The (101) facet of InZnBS₄ in I-4, #82 was studied in ML-r²SCAN+rVV10, where its surface formation energy equals 0.65 J/m².